ordered Mg0.25Zn0.75S [P-43m, cubic], (221) surface plane, from the bulk band edges | ML-HSE06 | IP: 6.81 eV
Ba2Pt [R-3m, rhombohedral], Pt–Ba exchange defect, charge: 0 | ML-r2SCAN | antisite pair formation energy (nearby sites): 4.67 eV